Estimates from a network trained on simulations for known or invented materials (not calculations).

V6Mo5Sb (#42), (010) surface plane by an ML model of the study of adsorption in HSE06 (starting from r²SCAN's structures) => H adsorption energy (HSE06) -1.2 eV
Rh3Pd3In (P63/m), (0001) surface by an ML model of the study of adsorption in HSE06+D4 (starting from r²SCAN's structures) => ΔE_H* (HSE06+D4) -0.8 eV
Cu2InSn (#123), (112) surface plane by ML-r2SCAN => H adsorption energy (r2SCAN) 0.0 eV
BeHgGe2P4 (#82), (100) surface plane by an ML model of the study of adsorption in HSE06 (starting from r²SCAN's structures) => O adsorption energy (HSE06) -0.7 eV
Zn2NiPt5 (#55), (041) surface plane by ML-RPBE => RPBE adsorption energy of HCOO -0.6 eV
Mn3VCr7F31 (#2), (10-3) surface plane by ML-RPBE => RPBE adsorption energy of CO -0.8 eV
Zr6GeP2 (#189), (20-21) surface plane by ML-BEEF-vdW, on RPBE's structures => BEEF-vdW-computed energy of adsorption for CO -2.8 eV
Cr7Ge (#51), (001) surface plane by ML-r2SCAN => H adsorption energy (r2SCAN) -0.7 eV